P-3m1 NiTe2(0001)/Cm AlGa3N4(010) [wurtzite (11-20)] junction by ML-r²SCAN+rVV10 (remark: this method failed a lab check) -> W_sep 0.6 J/m²
lanthanum bismuth aluminum oxide glass (La0.47Bi0.37Al0.16O1.5) by ML-r²SCAN+rVV10 (remark: a learned potential made the glass) -> formation energy relative to the pure elements -2.8 eV/atom
amorphous CaMgO2 on 4H-SiC by ML-r²SCAN with hybrid band edges (remark: a learned potential made the glass; this method failed a lab check) -> conduction band offset (CBO, the insulator relative to the semiconductor) -0.4 eV
zinc gallium tin phosphide (ZnGa2SnP4) (P6_3/mmc), vacancy on the Ga sublattice (V_Ga) by ML-HSE06 (remark: further charges may be stable) -> (+1/0) charge transition level above the VBM 0.6 eV
FeNi8Si2 (Immm) by ML-PBEsol -> intrinsic resistivity at 300 K 22 uOhm cm
Hf-Al compound HfAl (R-3), (11-20) surface by ML-r²SCAN+rVV10 -> WF 4.2 eV
interface of KxAg1−xSbO3 (x = 0.5) with La0.5Y0.5Al0.75Lu0.25O3, strained to LSAT (001) by an ML model of a dielectric-dependent hybrid with spin–orbit coupling (remark: this method failed a lab check) -> conduction-band offset (second layer minus the first layer) 3.9 eV
Al7FeHg2O14 (C2/m) by ML-r2SCAN -> static dielectric constant κ 12
Pd4Cu5As (C2/m) by ML-r2SCAN -> intraband plasma frequency 4.7 eV
(100)-oriented As3N5 surface (C2/c) by ML-r2SCAN -> specific surface energy 0.4 J/m²
Sr-Pt-Sn compound Sr3Pt7Sn2 (R-3m) by ML-r2SCAN -> formation energy -0.8 eV/atom
RbAlF4 (Pnma), F vacancy by ML-r²SCAN with HSE06 band edges (remark: further charges may be stable) -> (+1/0) charge transition level above the VBM 7.5 eV
sodium magnesium arsenide (NaMgAs) (P4/nmm), neutral vacancy on the As sublattice (V_As), As-rich by ML-r2SCAN -> E_f 3.9 eV
ZrSeS bilayer by ML-r²SCAN+rVV10 (remark: this method failed a lab check) -> work of separation W_sep 0.28 J/m²
thallium beryllium iodide (Tl2BeI4) (P2_1), (20-1) surface by ML-r²SCAN+rVV10 -> specific surface energy 0.2 J/m²
Ir(001) in contact with KCl(001) by ML-r²SCAN+rVV10 with HSE06 band edges -> Schottky barrier Φn 3.2 eV
interface of AlSb with Al0.75Ga0.25As0.0625Sb0.9375, strained to InAs (001) by ML-HSE06 with spin–orbit coupling (remark: this method failed a lab check) -> valence-band offset (first layer minus the second layer) -0.1 eV
RbLaScAl5In2Cu6 (Pmn2_1) by ML-r2SCAN -> predicted energy gap 0.0 eV
interface of InxGa1−xP (x = 0.5) with AlxGa1−xAs (x = 0.875), strained to GaAs (001) by ML-HSE06 with spin–orbit coupling (remark: this method failed a lab check) -> conduction-band offset (second layer minus the first layer) 0.0 eV
gadolinium aluminum nitride (GdAl35N36) (P3m1), (10-10) surface, from the bulk band edges by ML-r2SCAN -> ionisation energy 5.7 eV
amorphous Ta0.8Ga0.2O2.3 on 4H-SiC by ML-r²SCAN with hybrid band edges (remark: a learned potential made the glass; this method failed a lab check) -> conduction band offset (CBO, the insulator relative to the semiconductor) 0.4 eV
Ge–Te–Se glass (10 at.% Ge, 57 at.% Te and 33 at.% Se) by ML-r²SCAN+rVV10 (remark: a learned potential made the glass) -> dens. 5.2 g/cc
VZnFe4Pd16 (P4/mmm), (110) surface by ML-PBEsol -> specific surface energy 2.1 J/m²
TaGaAlHfOx glass (Ta:Ga:Al:Hf = 35:33:25:7) by ML-r²SCAN+rVV10 (remark: a learned potential made the glass) -> dens. 6.2 g/cc